ML-r²SCAN+rVV10 with HSE06 band edges predicts that beryllium selenide (110) (F-43m)/Cu3VS4(110) (P-43m) has a valence-band offset (BeSe minus Cu3VS4) of -0.6 eV. ML-HSE06 predicts that C6H5FBr2O2 in P2_1/c, no. 14 has an estimated Eg of 4.4 eV. ML-r2SCAN predicts that the (101) surface of GdPt in Cmcm has a surface energy per unit area of 1.1 J/m2. ML-r2SCAN gives In4TiGd in Imm2, no. 44 a shear modulus G of 37 GPa. ML-r²SCAN+rVV10 gives P6/mmm HfB2(11-20) on Pm-3m LaSn3(111) (remark: this method failed a lab check) a work of separation of 2.5 J/m2. ML-r2SCAN gives ZrRu2 on Si(111), with segregated Al a γ_int of -0.4 J/m2. ML-r2SCAN predicts that the (101) surface plane of Pd3GeS4 in P4_2/m, no. 84 has a surface energy per unit area of 0.7 J/m2. ML-r²SCAN+rVV10 with HSE06 band edges gives a rhenium(0001)/beryllium oxide (10−10) stack a Schottky barrier height for electrons of 5.4 eV. ML-r²SCAN+rVV10 predicts that amorphous 67.5SnO2-18.3Al2O3-14.2HfO2 (mol%) (remark: a learned potential made the glass) has an elastic modulus of 144 GPa. ML-r2SCAN predicts that the (100) surface of BaAg2 in Imma has a surface energy per unit area of 0.6 J/m2. an ML model of the study of a defect (r²SCAN, against HSE06's band edges) gives a Mn-for-Ti substitution in TiCaO3 in Pnma, no. 62 (remark: further charges may be stable) a mid-gap defect formation energy in the most favourable chemical-potential limit of -0.1 eV. ML-r2SCAN predicts that YCu2 on a gallium arsenide (100) substrate has a γ_int of -0.9 J/m2. ML-r²SCAN+rVV10 gives monolayer BiOBr on Bi(01-12) a work of adhesion W_adh for rigid separation of 0.3 J/m2. ML-r²SCAN+rVV10 with HSE06 band edges predicts that nickel(100) (Fm-3m)/Rb2Se3(110) (Cmc2_1) (remark: this method failed a lab check) has a Schottky barrier height for electrons of 1.0 eV. ML-r²SCAN, quasi-harmonic to first order gives Ni19Ge12 in C2, no. 5 a r²SCAN orientation-averaged coefficient of linear thermal expansion at 300 K of 13 ppm/°C. ML-r2SCAN gives the (111) surface plane of Tl3IO5 in Cmcm, no. 63 a surface energy per unit area of 0.3 J/m2.